Machine-learning estimates (not first-principles results):

According to ML-r2SCAN+rVV10 with HSE06 band edges, a tetragonal SrNb4O6 (001) contact to anti-Ruddlesden–Popper Ca4Bi2O (001) (remark: this method failed a lab check) has an electron Schottky barrier of 1.04 eV.
At the ML-r2SCAN+rVV10 with HSE06 band edges level, P21/m Ta2Se3(10-1) on P63/mmc SrCuAs(11-20), fit 3 (remark: this method failed a lab check) shows an electron Schottky barrier of 0.60 eV.
According to ML-r2SCAN+rVV10 with HSE06 band edges, an orthorhombic CrB (111) contact to orthorhombic MgSiN2 (010) (remark: this method failed a lab check) has an electron Schottky barrier of 2.75 eV.
At the ML-r2SCAN+rVV10 with HSE06 band edges level, a tetragonal NbAs (103) contact to monoclinic Sc2Si2O7 (110) (remark: this method failed a lab check) shows an electron Schottky barrier of 2.25 eV.
At the ML-r2SCAN+rVV10 with HSE06 band edges level, a ZrSi2-type HfGe2 (010) contact to hexagonal GaN (10-10), coincidence cell 2 (remark: this method failed a lab check) shows an electron Schottky barrier of 0.87 eV.
According to ML-r2SCAN+rVV10 with HSE06 band edges, a hexagonal Ti2AlC (0001) contact to tetragonal BaCu2O2 (001) (remark: this method failed a lab check) has an electron Schottky barrier of 0.36 eV.
According to ML-r2SCAN+rVV10 with HSE06 band edges, Pnma PtGe(011) on I41/a CaZnF4(112) (remark: this method failed a lab check) has an electron Schottky barrier of 2.29 eV.
At the ML-r2SCAN+rVV10 with HSE06 band edges level, a NiAs-type RhTe (10-10) contact to trigonal La2O3 (0001) (remark: this method failed a lab check) shows an electron Schottky barrier of 3.49 eV.